1. Sr₂GaSiP in P2₁/m, C-on-P substitution, at the allowed chemical potentials that minimize its formation energy: ML-r²SCAN+rVV10 with HSE06 band edges (remark: further charges may be stable) formation energy with Fermi level at valence band top (charge -1) 2.28 eV